Rough figures, taken from calculations and perturbed at random

β-Ga2O3, Sn(i) carrying total charge +2 / approximate r2SCAN / long-range migration barrier (along [0 1 0]) 0.75 eV
zinc-blende GaAs, Be_Ga substitution paired with an O atom occupying an As site / approximate HSE06 / binding energy evaluated at the valence band's top 0.32 eV